These calculated values have been blurred a little, so none is exact.

Approximate r²SCAN+rVV10 predicts the interface separation energy for tetragonal AlInAs₂ (112) [zincblende (110)]/cubic TlBr (110) to be about 0.8 J/m^2.
If you need the interface separation energy for bcc Ta (110)/bcc Li (110), approximate r²SCAN+rVV10 gives about 1.9 J/m^2.
The approximate r²SCAN+rVV10 result for the interface separation energy of Pca21 CoAsS(120) on C2/m AlWO4(20-1) is about 0.9 J/m^2.
Note on orthorhombic CaCl₂ (010)/tetragonal CuGaS₂ (110): interface separation energy with approximate r²SCAN+rVV10 is about 0.88 J/m^2.
For a system consisting of Fm-3m Co(111) on P4/mmm TiAlN2(001) [rock salt (100)], the approximate r²SCAN+rVV10 interface separation energy is about 3.2 J/m^2.
